Values estimated by a neural network for materials that may not exist (not simulated directly):

We ran ML-r2SCAN+rVV10 on Sc7RuF12 (R-3) and found that its average sound speed v_avg is 3.1 km s⁻¹.

We ran ML-r2SCAN meta-GGA on AlHf3Se6 (R-3) and found that its ρ is 7.2 g cm⁻³.

We ran ML-r2SCAN+U shifted to the HSE06 gap on BaLa4Cr4HfO15 (Cmmm) and found that its reciprocal dispersive power is 29.

We ran ML-r2SCAN meta-GGA on Ba3GdRhO6 (R-3c) and found that its B/G is 2.0.